Estimates only: a machine-learned model predicted what each named method would give, and no value below is a calculation or measurement. Some random noise has been added.

With the ML-predicted r2SCAN functional, the segregation energy (energy change on moving the dopant from inside the semiconductor to its most stable interface site) for a single Ga atom replacing Si at the interface that Si(001) forms with PtGe (MnP type) (remark: an idealized interface) works out to about -0.97 eV.
ML-predicted HSE06 pairing energy (> 0 is attractive) for neutral pair from neutral constituents for a complex of a Li interstitial and a F substitutional on O in beta-gallium oxide (C2/m, monoclinic): 0.0 eV.
With exchange and correlation described by ML-predicted r2SCAN, the solute segregation energy (energy with the dopant at its preferred interface site less that with it in the semiconductor) for a single C interstitial at the interface that Ge(110) forms with Co (remark: an idealized interface) is -4.3 eV.
Q: What is the ML-predicted HSE06 binding energy of the complex (neutral pair from neutral constituents, isolated defects minus complex) for a complex of Ga-site Si and a vacant Ga site in gallium antimonide? A: about 0.4 eV.
The short answer is that the ML-predicted r2SCAN interfacial dopant segregation energy for the Pd interstitial at the Rh2Si/Si(110) interface (remark: an idealized interface) is about -1.49 eV.
At the ML-predicted r2SCAN level, the work of adhesion (energy per area to part the interface into relaxed surfaces, leaving the impurity where the energy is lower) for the Cu(111)/Ti-terminated TiB2(0001) (aluminium diboride structure) junction incorporating 0.15 ML of B (remark: not checked against measurements) is 3.78 J/m².
What does ML-predicted r2SCAN+rVV10 give for the relaxed work of separation (cost per unit area of detaching the film, with the impurity on the more favourable face) of Sn(100) deposited over B at an areal density of 4.4 nm^-2 on BaO(001) (rock salt structure) (remark: this method failed a lab check: a work of adhesion's change between two substrates)? about 1.49 J/m².
The ML-predicted r2SCAN value of the segregation energy per atom (most stable interface position minus a position inside the semiconductor) for the NbB2 (AlB2 type)/Ge(001) interface with a single C atom replacing Ge (remark: an idealized interface) is -1.7 eV.
